Source of all values: a machine-learned model estimating the named method's output, not calculations or measurements. Some random noise has been added.

For the dopant segregation energy for a single In atom replacing Si at the SrGe/Si(110) interface (remark: an idealized interface), the estimated r2SCAN value is -1.35 eV.
For the Yb3Ge5/Si(111) heterointerface hosting an extra Al atom between lattice sites (remark: an idealized interface), estimated r2SCAN gives the interfacial dopant segregation energy as -1.9 eV.
For the segregation energy for Mg substituting for Si at the Si(001) face beneath a layer of Hf3Ge2 (remark: an idealized interface), the estimated r2SCAN value is -2.89 eV.
The estimated r2SCAN data give the bulk-to-interface segregation energy for B at an interstitial site located at the Si(001)/amorphous SiN0.52O1.22 boundary (remark: an idealized interface; a learned potential made the glass) as -2.18 eV.
Within the estimated r2SCAN approximation, the interface segregation energy for the TiRh3/Si(001) interface with a substitutional Bi atom (remark: an idealized interface) takes the value about -1.2 eV.
The short answer is that the estimated r2SCAN segregation energy per atom (most stable interface position minus a position inside the semiconductor) for one Bi atom in place of a host Si atom located at the Si(110)/VSi2 (CrSi2 type) boundary (remark: an idealized interface) is about -1.4 eV.
